Learned estimates of DFT results for materials that may not exist.

BiSnS (P-3m1) / ML-r2SCAN+rVV10 / B_0 32 GPa
monoclinic Cu1 In3 Ni1 (P21/m) / ML-r2SCAN meta-GGA / bare plasma frequency ω_pl 5.9 eV
trigonal Ce1 Cs4 Ho3 O14 Sc4 (P-3m1) / ML-r2SCAN meta-GGA / electron band mass 1.0 mₑ
CoSi2 on GaP(001) / ML-r2SCAN meta-GGA / specific interface energy γ_i 1.4 J/m^2